Neither calculated nor measured, every value below is a machine-learned model's estimate of what the named method would find. Some random noise has been added.

Using ML-r2SCAN, we find that the interfacial segregation energy (energy at the preferred interface site, taking the semiconductor interior as zero) for a single Mo interstitial at the plane of contact between Ru and Si(110) (remark: an idealized interface) is -3.4 eV.
Using ML-r2SCAN, we find that the interfacial segregation energy (energy at the preferred interface site, taking the semiconductor interior as zero) for one W atom in an interstitial position located at the SiGe(001)/Ti2N (relaxed from COD 1100031) boundary (remark: an idealized interface) is -3.4 eV.
We report the ML-r2SCAN dopant segregation energy (positive if the dopant prefers the semiconductor interior to every interface site) for the Au_i defect at the plane of contact between Au and SiGe(001) (remark: an idealized interface) as -1.84 eV.
With ML-r2SCAN, the segregation energy (negative when the best interface site is more stable than a site inside the semiconductor) for a single Se atom replacing Si placed at the ScAl3-on-SiGe(001) interface (remark: an idealized interface) is -2.6 eV.
For interstitial Al sitting between the BaGe6 (relaxed from COD 4341768) film and the Si(110) surface (remark: an idealized interface), ML-r2SCAN gives the interfacial segregation energy as -2.5 eV.
Density functional theory with ML-r2SCAN puts the minimum segregation energy (interface minus semiconductor interior, at the most favourable site) for the Sr/SiGe(001) interface with B on a host lattice site (remark: an idealized interface) at about -0.35 eV.
Our ML-r2SCAN estimate of the segregation energy per dopant atom for the Yb/Ge(110) interface with one Au atom in an interstitial position (remark: an idealized interface) is -3.2 eV.
ML-r2SCAN puts the minimum segregation energy (interface minus semiconductor interior, at the most favourable site) for the Sb-on-Ge substitution at the interface of Ge(110) with an overlayer of TiNi2Ga (remark: an idealized interface) at -0.79 eV.
For an interstitial Zn atom at the Mo3Ge/Ge(001) interface (remark: an idealized interface), the ML-r2SCAN minimum segregation energy (interface minus semiconductor interior, at the most favourable site) is -2.3 eV.
With ML-r2SCAN, the segregation energy (minimum dopant energy over interface sites minus its energy within the semiconductor) for P on a host lattice site sitting between the Ta2Si film and the Si(001) surface (remark: an idealized interface) is -1.1 eV.
